ML estimates for real and hypothetical materials.

| Crystal | Symmetry | Method | Room-temperature resistivity [micro-ohm cm] |
|---|---|---|---|
| YbCuSi2 | Cmcm | ML-r²SCAN | 19.0 |
| ZrV2Co2Pd | Pca21 | ML-r²SCAN | 95 |
| SrTl3 | Pm-3m | ML-r²SCAN | 22.0 |
| LaYCr2C3 | Cm | ML-r²SCAN | 100 |
| PaCu2In | Fm-3m | ML-PBEsol | 18.0 |
| Ba2Mg4UAl7 | Pm | ML-r²SCAN | 73 |
| Sc5Tc4 | P321 | ML-r²SCAN | 121 |
| Ca8Co24Pt7Au | Fmmm | ML-r²SCAN | 22.4 |
| TaPd6Cd | P4/mmm | ML-r²SCAN | 15.8 |
| BaCrO | Pmma | ML-PBEsol | 49 |
| ZrPdRu3O9 | C2/m | ML-r²SCAN | 67 |
| CuAs2Se4 | Fd-3m | ML-r²SCAN | 117 |